Estimated by a model fitted to DFT

According to ML-HSE06, a complex of a Sn_Ga substitution and interstitial gallium in beta-Ga2O3 [C2/m] (remark: shallow levels aren't counted) has a +4/+2 thermodynamic level (from VBM) of 3.1 eV.
According to ML-predicted HSE06, the complex formed by a copper interstitial and a vanadium interstitial in alpha-Al2O3 [R-3c] (remark: shallow levels aren't counted) has a transition level ε(+1/0) measured from the VBM of 6.47 eV.